Surrogate-model predictions

- CuCl(110) with a Cr₅B₃(001) overlayer: surrogate r²SCAN+rVV10 (remark: this method failed a lab check: work of separation) work of separation W_sep 2.5 J/m2
- MnGa(001) with a Cu₆Sn₅(001) overlayer: surrogate r²SCAN+rVV10 work of separation W_sep 2.8 J/m2
- Co₂FeAl(111) with a NiAl(110) overlayer: surrogate r²SCAN+rVV10 work of separation W_sep 3.4 J/m2
- Hf₃Si₂(111) with a Zr(101̄1) overlayer: surrogate r²SCAN+rVV10 work of separation W_sep 4 J/m2
- tetragonal BaTiO₃(100) with a TiIr₃(110) overlayer: surrogate r²SCAN+rVV10 (remark: this method failed a lab check: work of separation) work of separation W_sep 2.3 J/m2
- P63/mmc Ru(10-11) on Cmcm ZrSi(010): surrogate r²SCAN+rVV10 work of separation W_sep 4.7 J/m2
- Pnma Ni2Si(100) on P2/c ScNbO4(110): surrogate r²SCAN+rVV10 (remark: this method failed a lab check: work of separation) work of separation W_sep 1.2 J/m2
- NaTlO₂(101̄4) with a RbHgF₃(100) overlayer: surrogate r²SCAN+rVV10 work of separation W_sep 1.1 J/m2
- Bi₂Ir₂O₇(110) with a Cu(100) overlayer: surrogate r²SCAN+rVV10 work of separation W_sep 2.3 J/m2
- Fm-3m ZrO2(110) on Fddd Sc2S3(001): surrogate r²SCAN+rVV10 work of separation W_sep 1.5 J/m2
- BaZnF₄(010) with a Ni₃Ge(110) overlayer: surrogate r²SCAN+rVV10 (remark: this method failed a lab check: work of separation) work of separation W_sep 0.7 J/m2
- Ag₃PO₄(100) with a GaSb(100) overlayer: surrogate r²SCAN+rVV10 work of separation W_sep 1.3 J/m2
- Pm-3m MgAu(100) on P63/mmc Ru(10-10): surrogate r²SCAN+rVV10 work of separation W_sep 3.3 J/m2
- Pd₄S(001) with a Cr₃Si(100) overlayer: surrogate r²SCAN+rVV10 work of separation W_sep 4.3 J/m2
- Ti₂GaN(0001) with a Co₂Al₉(101) overlayer: surrogate r²SCAN+rVV10 work of separation W_sep 4.3 J/m2
- LiO(101̄2) with a Ba₂ZnN₂(001) overlayer: surrogate r²SCAN+rVV10 work of separation W_sep 1.3 J/m2
- W₂B(211) with a Ru(101̄0) overlayer: surrogate r²SCAN+rVV10 work of separation W_sep 5.9 J/m2
- Co₂Si(001) with a SrPd₅(0001) overlayer: surrogate r²SCAN+rVV10 work of separation W_sep 3.9 J/m2
- Cu₂MgSiSe₄(010) with a GaP(111)B overlayer: surrogate r²SCAN+rVV10 work of separation W_sep 0.8 J/m2
- ScPt(110) with a Ru₇B₃(112̄0) overlayer: surrogate r²SCAN+rVV10 work of separation W_sep 3.9 J/m2
- NaErS₂(0001) with a TbAs(100) overlayer: surrogate r²SCAN+rVV10 (remark: this method failed a lab check: work of separation) work of separation W_sep 0.7 J/m2
- Fe₃Al₂Si₄(001) with a Ni₃Sn₄(201̄) overlayer: surrogate r²SCAN+rVV10 work of separation W_sep 2.8 J/m2
- Mo(110) with a Cu(100) overlayer: surrogate r²SCAN+rVV10 work of separation W_sep 4.3 J/m2
- P6/mmm YGa2(0001) on Fd-3m LaNi2(110): surrogate r²SCAN+rVV10 work of separation W_sep 2.7 J/m2